ML estimates for real and hypothetical materials (not calculations)

We ran ML-r2SCAN on Nb7Zn5Cr14PdPt7 in P4/mmm and found that its intraband plasma frequency is 2.4 eV.